GeInNi (C2/m, No. 12) by ML-r²SCAN → smallest intraband plasma frequency 4.9 eV
VS (Cm) by ML-r²SCAN → smallest intraband plasma frequency 0.5 eV
Y3InCu2Sn4 (C2/m) by ML-r²SCAN → smallest intraband plasma frequency 2.1 eV
Au4Ba4Sr4Zr (P3m1, No. 156) by ML-r²SCAN → smallest intraband plasma frequency 1.3 eV